At the ML-DFT (r2SCAN) level, a dilute Al dopant in Rh shows a heat of solution ΔH<sub>sol</sub> from the pure element of -2.01 eV.

At the ML-r2SCAN+rVV10 level, a dilute Ge dopant in P in No. 64 shows a heat of solution ΔH<sub>sol</sub> from the pure element of 0.67 eV.